According to ML-r²SCAN+U+rVV10, LiMnI3 in P6_3/mmc (remark: without LO-TO splitting) has a highest optical phonon frequency at Γ of 272 cm-1.